According to ML-DFT (r2SCAN), the (10-12) surface plane of Hf3Sc2Ge3 in P6_3/mcm has a surface energy per unit area of 1.7 J/m^2. At the ML-DFT (r2SCAN) level, the (20-1) surface plane of Hf2Al6Ge in C2/m shows a surface energy per unit area of 1.4 J/m^2. At the ML-r2SCAN+U level, Mn3HfO8 in P21 (remark: without LO-TO splitting) shows a top zone-centre optical mode of 785 cm-1. According to ML-DFT (r2SCAN), the (110) surface plane of ZrPd2 in I4/mmm has a work function of 4.1 eV.